Estimates, from a fitted model

# ML-estimated volume per atom [Å³ per atom]; ML-estimated melting temperature [kelvin]; ML-estimated thermal conductivity [W/m·K]; ML-estimated formation enthalpy per atom [eV/atom]
CdH8Ge2C4Br2O4, 13.77 533 1.22 -0.63
H8AuC2S2IN4, 13.82 475 1.24 -0.08
CuH4C5INCl [No. 14], 14.50 577 1.55 -0.09
Eu3Y5O12, 14.92 2486 4.57 -3.8
CuBH2O, 9.46 609 2.38 -0.75
PtH4O3N2Cl4, 15.41 383 1.26 -0.49
ScH4C3O2, 10.46 695 3.64 -0.9
Li3AlO3, 9.38 1558 5.9 -2.7
Y2CoAl4Si2, 17.85 1559 21.3 -0.67
InSe2O5F, 14.73 885 2.09 -1.4
Sr2VI5O17 [No. 14], 15.38 852 1.00 -1.2
Cd7Te2As4H2O22, 13.54 1143 1.34 -1.4
GdSi4W, 16.49 1841 11.0 -0.46
Rb6C10SI3NF3, 24.3 747 0.77 -0.79
Cd2Sb4SnGe, 32.0 706 2.59 -0.03
Bi3P2N5O2, 14.30 1239 2.94 -0.57